Estimated by a model fitted to DFT

Task: estimate the estimated r2SCAN+rVV10 result for the ScS (100) (Fm-3m)/CuAl₂ (211) (I4/mcm) interface.
Answer: work of separation 1.35 J/m^2

Q: What does estimated r2SCAN+rVV10 give for the BeSe (111)A (F-43m)/CaMg₂As₂ (0001) (P-3m1) interface?
A: The work of separation is 0.75 J/m^2.

Task: estimate the estimated r2SCAN+rVV10 result for the Ti₅Se₄ (100) (I4/m)/ZrRh₃ (110) (Pm-3m) interface.
Answer: work of separation 2.59 J/m^2

Task: estimate the estimated r2SCAN+rVV10 result for the Ta (100) (Im-3m)/Nb₅Si₃ (110) (I4/mcm) interface.
Answer: work of separation 4.28 J/m^2

Q: What does estimated r2SCAN+rVV10 give for AgMg(110) on HfO2(100) (polar orthorhombic hafnia structure) (remark: this method failed a lab check: a work of adhesion's change between two substrates)?
A: The work of separation is 1.02 J/m^2.

Q: What does estimated r2SCAN+rVV10 give for the Re (10-10) (P6₃/mmc)/TbTe (100) (Fm-3m) interface?
A: The work of separation is 2.44 J/m^2.

Task: estimate the estimated r2SCAN+rVV10 result for the Cu₂GeTe₃ (101) (Imm2)/NbTe₂ (20-1) (C2/m) interface.
Answer: work of separation 0.46 J/m^2

Task: estimate the estimated r2SCAN+rVV10 result for Pm-3m TmAu(100) on P6/mmm YSi2(10-10).
Answer: work of separation 2.64 J/m^2

Task: estimate the estimated r2SCAN+rVV10 result for I4/mmm TiGa3(001) on Fm-3m Co2MnSn(111).
Answer: work of separation 4.05 J/m^2

Q: What does estimated r2SCAN+rVV10 give for the ZrIr₃ (111) (Pm-3m)/Li₃Sb (111) (Fm-3m) interface (remark: this method failed a lab check: work of separation)?
A: The work of separation is 1.79 J/m^2.

Task: estimate the estimated r2SCAN+rVV10 result for the MnTe (0001) (P6₃/mmc)/BaS₃ (101) (P-42₁m) interface.
Answer: work of separation 0.73 J/m^2

Q: What does estimated r2SCAN+rVV10 give for the LaPb₃ (100) (Pm-3m)/PtSi (100) (Pnma) interface?
A: The work of separation is 2.32 J/m^2.

Q: What does estimated r2SCAN+rVV10 give for the HfO₂ (110) (Fm-3m)/BaBiO₃ (111) (C2/m) interface?
A: The work of separation is 2.1 J/m^2.

Task: estimate the estimated r2SCAN+rVV10 result for the NiSb (10-11) (P6₃/mmc)/Ag₂F (01-11) (P-3m1) interface.
Answer: work of separation 1.62 J/m^2

Task: estimate the estimated r2SCAN+rVV10 result for Fm-3m Ir(100) on F-43m NiMnSb(110).
Answer: work of separation 4.29 J/m^2

Task: estimate the estimated r2SCAN+rVV10 result for the CuAu₃ (111) (Pm-3m)/YH₂ (111) (Fm-3m) interface.
Answer: work of separation 2.13 J/m^2

Task: estimate the estimated r2SCAN+rVV10 result for the PrH₂ (111) (Fm-3m)/RbTbSe₂ (10-14) (R-3m) interface (remark: this method failed a lab check: work of separation).
Answer: work of separation 0.7 J/m^2

Q: What does estimated r2SCAN+rVV10 give for the TiIr₃ (100) (Pm-3m)/ThNiSn (110) (F-43m) interface (remark: this method failed a lab check: work of separation)?
A: The work of separation is 4.01 J/m^2.

Task: estimate the estimated r2SCAN+rVV10 result for Fd-3m YIr2(110) on I41/amd TiO2(101) (remark: this method failed a lab check: work of separation).
Answer: work of separation 1.88 J/m^2

Q: What does estimated r2SCAN+rVV10 give for the VRh₃ (100) (Pm-3m)/W (100) (Pm-3n) interface?
A: The work of separation is 5.85 J/m^2.

Task: estimate the estimated r2SCAN+rVV10 result for the interface between NiAl (110) and Ta-terminated Ta₂N (10−11) (ε-Fe2N type) (remark: this method has passed no lab check, and failed one on pairs that react).
Answer: work of separation 3.97 J/m^2

Q: What does estimated r2SCAN+rVV10 give for the MoC (11-20) (P-6m2)/LiBr (100) (Fm-3m) interface (remark: this method failed a lab check: work of separation)?
A: The work of separation is 0.67 J/m^2.

Q: What does estimated r2SCAN+rVV10 give for the PtS₂ (0001) (P-3m1)/Na₃OCl (110) (Pm-3m) interface?
A: The work of separation is 0.46 J/m^2.

Task: estimate the estimated r2SCAN+rVV10 result for Sr(001) on MoN(10−10) (δ-MoN structure) (remark: this method has passed no lab check, and failed one on pairs that react).
Answer: work of separation 1.86 J/m^2